Machine-learning estimates, not calculations

{"compound": "YbSi2 (10-11) (P6/mmm)/ZrTe5 (021) (Cmcm) junction", "method": "surrogate r2SCAN+rVV10", "W_sep [J m-2]": 1}
{"compound": "Pm-3m YMg(110) on P63/mmc Ti2AlC(0001)", "method": "surrogate r2SCAN+rVV10", "W_sep [J m-2]": 2.9}
{"compound": "LiRhO2 (0001) (R-3m)/CaSnO3 (01-12) (R-3) junction", "method": "surrogate r2SCAN+rVV10", "W_sep [J m-2]": 1.2}
{"compound": "Cr3C2 (001) (Pnma)/MgIn2S4 (100) (Fd-3m) junction", "method": "surrogate r2SCAN+rVV10", "remark": "this method failed a lab check: work of separation", "W_sep [J m-2]": 2.4}
{"compound": "baryte-type BaSO4 (100)/TiN (001) interface", "method": "surrogate r2SCAN+rVV10", "remark": "this method failed a lab check: a work of adhesion's change between two substrates", "W_sep [J m-2]": 0.8}
{"compound": "Pm-3m ZrIr3(100) on P63mc BeO(10-10)", "method": "surrogate r2SCAN+rVV10", "remark": "this method failed a lab check: work of separation", "W_sep [J m-2]": 1.5}
{"compound": "MnPt (101) (P4/mmm)/PtGe2 (010) (Pnnm) junction", "method": "surrogate r2SCAN+rVV10", "W_sep [J m-2]": 2.5}
{"compound": "TaSe3 (10-2) (P21/m)/FePt (101) (P4/mmm) junction", "method": "surrogate r2SCAN+rVV10", "W_sep [J m-2]": 1.5}
{"compound": "TiN(001) on KCl(001) (rock salt structure)", "method": "surrogate r2SCAN+rVV10", "remark": "this method failed a lab check: a work of adhesion's change between two substrates", "W_sep [J m-2]": 0.3}
{"compound": "Fm-3m YSb(100) on Fd-3m Pd13Te3(100)", "method": "surrogate r2SCAN+rVV10", "W_sep [J m-2]": 2.6}
{"compound": "MoB (001) (I41/amd)/BaMoO3 (100) (Pm-3m) junction", "method": "surrogate r2SCAN+rVV10", "W_sep [J m-2]": 2.4}
{"compound": "Ti8C5 (0001) (R-3m)/Ti2GaN (0001) (P63/mmc) junction", "method": "surrogate r2SCAN+rVV10", "W_sep [J m-2]": 6}
{"compound": "Tc (0001) (P63/mmc)/Mo2C (010) (Pbcn) junction", "method": "surrogate r2SCAN+rVV10", "W_sep [J m-2]": 5.2}
{"compound": "Sr-terminated orthorhombic perovskite-type SrSnO3 (010)/Al (001) interface", "method": "surrogate r2SCAN+rVV10", "remark": "this method failed a lab check: a work of adhesion's change between two substrates", "W_sep [J m-2]": 1.4}
{"compound": "Dy (0001) (P63/mmc)/Pt2Si (112) (I4/mmm) junction", "method": "surrogate r2SCAN+rVV10", "W_sep [J m-2]": 4.2}
{"compound": "Fm-3m VN(100) on Fd-3m MgSc2S4(100)", "method": "surrogate r2SCAN+rVV10", "remark": "this method failed a lab check: work of separation", "W_sep [J m-2]": 0.7}
{"compound": "P63/mmc AuSn(10-10) on P6/mmm HfB2(10-11)", "method": "surrogate r2SCAN+rVV10", "W_sep [J m-2]": 1.9}
{"compound": "Nb (100) (Im-3m)/SmRh (100) (Pm-3m) junction", "method": "surrogate r2SCAN+rVV10", "W_sep [J m-2]": 4.6}
{"compound": "LaMg2 (100) (Fd-3m)/NbN (100) (Fm-3m) junction", "method": "surrogate r2SCAN+rVV10", "W_sep [J m-2]": 2.1}
{"compound": "Rh (111) (Fm-3m)/SrSe (100) (Fm-3m) junction", "method": "surrogate r2SCAN+rVV10", "remark": "this method failed a lab check: work of separation", "W_sep [J m-2]": 1.4}
{"compound": "AlSb (100) (F-43m)/Na3OCl (100) (Pm-3m) junction", "method": "surrogate r2SCAN+rVV10", "W_sep [J m-2]": 1.7}
{"compound": "TiW (111) (Fd-3m) [bcc (111)]/Rh (100) (Fm-3m) junction", "method": "surrogate r2SCAN+rVV10", "W_sep [J m-2]": 5.9}
{"compound": "Ta2Se3 (10-1) (P21/m)/SrTiO3 (110) (Pm-3m) junction", "method": "surrogate r2SCAN+rVV10", "remark": "this method failed a lab check: work of separation", "W_sep [J m-2]": 0.6}
{"compound": "rock salt-type TaC (001)/La (111) interface", "method": "surrogate r2SCAN+rVV10", "remark": "this method has passed no lab check, and failed one on pairs that react", "W_sep [J m-2]": 2.5}